Predictions of a model fitted to DFT for materials that may not exist

With ML-r²SCAN+rVV10, we obtain for Ag<sub>3</sub>InTiSe<sub>4</sub> in P-43m a bulk modulus of 36 GPa. With ML-DFT (r2SCAN), we obtain for Ga in Al at 900 K a free energy of segregation to grain boundaries of -0.2 eV.